Machine-learning estimates, not calculations

According to ML-predicted r²SCAN+rVV10, P42/mnm SnO2(100) on C2/m As2Te3(001) has a work of separation (WoS) of 0.36 J/m^2.